Machine-learning estimates, not calculations

- 3C-SiC (F-43m), Mg on C's site next to Ti on C's site: estimated HSE06 binding energy (positive if they attract) (Mg_C(-2) + Ti_C(0) → Mg_C–Ti_C(-2)) 0.32 eV
- wurtzite GaN (No. 186), complex formed by Ta on the Ga site and In on the Ga site: ML-HSE06 binding energy (positive if they attract) (In_Ga(0) + Ta_Ga(+2) → In_Ga–Ta_Ga(+2)) 0.07 eV